# Values estimated by a neural network for real and hypothetical materials (not simulated directly)

* Ir₂HfAl (space group P4/mmm): ML-r²SCAN mean interband ε2 from 800 to 2500 nm 7.7
* CuPd₄O₈ (space group F-43m): ML-r²SCAN mean interband ε2 from 800 to 2500 nm 5.5
* ZrCu₂Rh (space group F-43m): ML-r²SCAN mean interband ε2 from 800 to 2500 nm 25.9
* SrSc6In5FePt27 (space group Pmmn): ML-r²SCAN mean interband ε2 from 800 to 2500 nm 41.9
* Pd₁₄AgP (space group P4/mmm): ML-r²SCAN mean interband ε2 from 800 to 2500 nm 58.0
* Ti₈Al₁₂Co₇Si (space group Amm2): ML-r²SCAN mean interband ε2 from 800 to 2500 nm 39.7
* Mg₄Zr₅Ta₃N₁₂ (space group P3m1): ML-r²SCAN mean interband ε2 from 800 to 2500 nm 15.5
* Tb₂LuAl₃Si₃ (space group P4/nmm): ML-r²SCAN+rVV10 mean interband ε2 from 800 to 2500 nm 33.0